This document contains no calculations or measurements, only machine-learned estimates of what each named method would give. Some random noise has been added.

With the surrogate r2SCAN functional, the dopant segregation energy for interstitial Zr at the interface that Si(110) forms with CaSi (remark: an idealized interface) works out to -0.6 eV.
We consider the Sn (white tin)/Si(110) interface with the Al_i defect (remark: an idealized interface), for which the surrogate r2SCAN bulk-to-interface segregation energy is -1.87 eV.
As for the Ir2Si/Ge(111) interface with one Sb atom in place of a host Ge atom (remark: an idealized interface), the segregation energy (negative when the best interface site is more stable than a site inside the semiconductor) with surrogate r2SCAN comes out at -1.4 eV.
In this work, the dopant segregation energy for the Al interstitial at the boundary between Si(110) and a film of PdSn4 (relaxed from COD 1536196) (remark: an idealized interface) at the surrogate r2SCAN level is -2.8 eV.
For an interstitial Au atom at the junction of Er and SiGe(001) (remark: an idealized interface), surrogate r2SCAN gives the bulk-to-interface transfer energy (dopant energy at the best interface site minus that in the semiconductor) as about -3.05 eV.
With exchange and correlation described by surrogate r2SCAN, the interfacial segregation energy for a single Sn atom replacing Ge at the plane of contact between Pd2Si and Ge(111) (remark: an idealized interface) is -0.46 eV.
The best-site segregation energy for the Mn_i defect at the interface between Mo and Si(001) (remark: an idealized interface), according to surrogate r2SCAN, is -2.29 eV.
As for Sb on the Ge sublattice located at the Ge(110)/La boundary (remark: an idealized interface), the solute segregation energy (energy with the dopant at its preferred interface site less that with it in the semiconductor) with surrogate r2SCAN comes out at -1.3 eV.
Result for an extra Cu atom between lattice sites at the plane of contact between NiGe and Ge(001) (remark: an idealized interface), surrogate r2SCAN level, segregation energy (dopant energy at the best interface site minus that inside the semiconductor): -1.6 eV.
The entry for the Pd_i defect located at the Ge(001)/Sc boundary (remark: an idealized interface) records the surrogate r2SCAN dopant segregation energy (positive if the dopant prefers the semiconductor interior to every interface site) as -1.97 eV.
Method: surrogate r2SCAN; property: segregation energy (minimum dopant energy over interface sites minus its energy within the semiconductor); structure: an interstitial Sc atom at the buried interface of amorphous Al2O3-covered Si(001) (remark: an idealized interface; a learned potential made the glass); value: -2.9 eV.
Based on surrogate r2SCAN, the segregation energy (negative when the best interface site is more stable than a site inside the semiconductor) for the Mo3Ge/SiGe(110) interface with B at an interstitial site (remark: an idealized interface) is estimated at -3.6 eV.
The surrogate r2SCAN value of the interface segregation energy (referenced to the dopant inside the semiconductor, negative if the best interface site attracts it) for substitutional Be placed at the CuSe2-on-Ge(111) interface (remark: an idealized interface) is -0.68 eV.
The surrogate r2SCAN segregation energy (best interface site versus semiconductor bulk, negative values favour pile-up) for the Hf5Ga3/SiGe(110) heterointerface hosting the Ta_i defect (remark: an idealized interface) is about -2.94 eV.
Method: surrogate r2SCAN; property: best-site segregation energy; structure: one Sb atom in place of a host Si atom at the junction of amorphous Y0.6B0.4O1.5 and Si(001) (remark: an idealized interface; a learned potential made the glass); value: -0.26 eV.
Note on interstitial Pt sitting between the LaGe (relaxed from COD 7222537) film and the Ge(001) surface (remark: an idealized interface): best-site segregation energy with surrogate r2SCAN is -2.80 eV.
According to surrogate r2SCAN, the interfacial segregation energy (energy at the preferred interface site, taking the semiconductor interior as zero) for Mg at a site normally held by Si at the Ta2Co/Si(001) interface (remark: an idealized interface) equals -3.1 eV.
Modelling a single Al atom replacing Si where NiB meets Si(110) (remark: an idealized interface) with surrogate r2SCAN, one finds that the bulk-to-interface segregation energy is -1.32 eV.
